Surrogate-model predictions

ML-estimated HSE06 gives Se occupying one O site directly beside the Y-on-Zr substitution in monoclinic ZrO2 in P21/c a binding energy (positive if they attract) (Se_O(0) + Y_Zr(-1) → Se_O–Y_Zr(-1)) of 0.13 eV.
ML-predicted HSE06 predicts that the first-neighbour pair formed by C at a site normally held by Ga and the Ga monovacancy in β-Ga2O3 has a binding energy of the pair in charge state 0 of 1.33 eV.
estimated HSE06 hybrid DFT gives Y on Si's site next to interstitial vanadium (V, which isn't a vacancy) in Si2N2O in Cmc21 a binding energy (positive if they attract) (between neutral defects) of 4.36 eV.
estimated HSE06 predicts that a nearest-neighbor pair of interstitial nitrogen and nitrogen replacing an oxygen atom in HfO2 in Pca21 (remark: shallow levels aren't counted) has a position of the +4/+2 level above the VBM of 1.4 eV.
surrogate HSE06 gives a complex of lithium at a gallium site and an extra, interstitial chlorine atom in CuAu-I ordered InGaAs2 (an ordered alloy) (remark: shallow levels aren't counted) a 0/-1 thermodynamic level (from VBM) of 0.11 eV.
ML-estimated HSE06 predicts that Cl on As's site next to S on As's site in zinc-blende GaAs has an energy lowering upon pairing, Cl_As(+2) + S_As(+1) → Cl_As–S_As(+3) of -0.45 eV.
estimated HSE06 predicts that Al on Zn's site next to Ba on Zn's site in InGaZnO4 in P2/m (an ordered alloy) has a complex binding energy with E_F at the conduction band's bottom of 0.16 eV.
surrogate HSE06 predicts that Sn on La's site next to Te on O's site in A-type La2O3 (remark: shallow levels aren't counted) has a E(+7/+5) − E_VBM of 0.59 eV.
ML-HSE06 gives the As_Zr substitutional defect directly beside P on the Zr sublattice in HfZrO4 in Pc (an ordered alloy) an association energy for As_Zr(-3) + P_Zr(-3) → As_Zr–P_Zr(-6) of -0.21 eV.
ML-HSE06 predicts that substitutional Sn on the Ca site in the first coordination shell of one N atom in an interstitial position in fluorite CaF2 has an energy released by the reaction Sn_Ca(+2) + N_i(-1) → Sn_Ca–N_i(+1) of 2.31 eV.
estimated r2SCAN predicts that diffusing Sb interstitials in the +1 charge state in bulk 2H-MoS2 has a migration energy of 0.97 eV.
surrogate HSE06 predicts that the Sn_In-K_i complex in bixbyite In2O3 has an equilibrium binding energy at mid-gap of -0.32 eV.
estimated HSE06 predicts that an interstitial C atom directly beside the O_Ge substitutional defect in germanium (remark: shallow levels aren't counted) has a +1/0 level relative to the VBM of 0.12 eV.
ML-HSE06 gives a nearest-neighbor pair of a beryllium atom at an interstitial site and zinc in place of one yttrium atom in cubic Y2O3 (remark: shallow levels aren't counted) an energy of the +1/-1 transition above the valence band top of 4.45 eV.
estimated HSE06 gives diffusing Au interstitials, q = -1 in InP in F-43m (zinc-blende) a migration enthalpy of 0.79 eV.
ML-HSE06 predicts that the Zn-on-Si substitution in the first coordination shell of the Se-on-Si substitution in 4H-SiC has a binding energy for E_F pinned at the conduction band's bottom of 0.36 eV.
ML-estimated r2SCAN predicts that Sc-site Cd with an adjacent Sc vacancy in the -3 charge state in Sc2O3 (bixbyite) has a migration barrier of 2.49 eV.
ML-HSE06 gives Hf on Ga's site next to S on N's site in wurtzite GaN a binding energy when E_F lies at mid-gap of -0.75 eV.
ML-HSE06 gives the nearest-neighbour configuration of substitutional Zr on the Zn site and K at a site normally held by Zn in wurtzite ZnO in P63mc a binding energy evaluated at the conduction band's bottom of 0.99 eV.
surrogate r2SCAN predicts that arsenic hopping via vacancies in TiC in Fm-3m (rock-salt, on Ti's site, paired with a vacancy of Ti) has a migration barrier of 4.87 eV.
ML-estimated HSE06 gives Ba on B's site next to O on N's site in h-BN in P63/mmc (remark: shallow levels aren't counted) a thermodynamic charge transition level (+1/0) from the valence band of 1.19 eV.
estimated HSE06 predicts that an extra, interstitial lithium atom beside tin at a carbon site in diamond (C) has a binding energy (positive if they attract) (Fermi level at the conduction band's bottom) of 2.39 eV.
surrogate r2SCAN gives vacancy-assisted C on O sites (with V_O) in the +2 charge state in rutile GeO2 a migration energy of 2.55 eV.
surrogate HSE06 gives substitutional potassium on the aluminum site adjacent to vanadium in an interstitial position in θ-aluminum(III) oxide in C2/m a binding energy Eb for K_Al⁰ + vanadiumᵢ²⁺ → (K_Al–vanadiumᵢ)²⁺ (isolated defects minus complex) of 0.82 eV.
estimated HSE06 predicts that the Mo_Zn-Be_i pair in zinc-blende ZnSe in F-43m (remark: shallow levels aren't counted) has a transition level above valence band (+2/+1) of 1.39 eV.
ML-estimated HSE06 predicts that one O atom in an interstitial position adjacent to an interstitial C atom in β-Si3N4 (remark: shallow levels aren't counted) has a +1/0 level, VBM-referenced of 1.17 eV.
estimated HSE06 gives F on Si's site next to interstitial C in silicon a binding energy of the +1 complex of 3.3 eV.
surrogate HSE06 gives Ta_i with charge +2 in SnO2 in P42/mnm (rutile) an energy barrier for diffusion (excluding formation) of 1.58 eV.
surrogate r2SCAN predicts that Sn migration by the interstitial mechanism in YOF in R-3m (rhombohedral, charge +4) has a hopping barrier for long-range diffusion of 2.63 eV.
ML-HSE06 gives a V_Ti vacancy paired with a K atom at an interstitial site in tetragonal SrTiO3 a binding energy when E_F lies at the host's own trapped hole's level of 0.92 eV.
surrogate HSE06 predicts that Ge at a site normally held by La directly beside Ga occupying one La site in rhombohedral LaAlO3 (remark: shallow levels aren't counted) has a position of the -3/-5 level above the VBM of 5.15 eV.
ML-estimated HSE06 predicts that one O atom in place of a host Ti atom in the first coordination shell of the Hf_Ti substitutional defect in rutile TiO2 (remark: shallow levels aren't counted) has a E(+2/+1) − E_VBM of 0.81 eV.